Li2Cd3(PO4)2(OH)2 (space group C2/m) by ML-r2SCAN+U shifted to the HSE06 gap -> direct-transition absorption onset at α = 1 × 10⁴ cm⁻¹ 5.40 eV
TlMoBr6 (space group P-1) by ML-r2SCAN+U+rVV10 -> formation enthalpy with spin-orbit coupling -0.61 eV per atom
In2ZnF6 (space group P-3m1) by ML-r2SCAN+SOC -> SOC-induced spin-splitting parameter α (conduction band) 0.0000 eV Å
Sr3In(AcO3)3 (space group R-3) by ML-DFT (r2SCAN) -> effective mass of holes in the a–b plane 3.02 m_e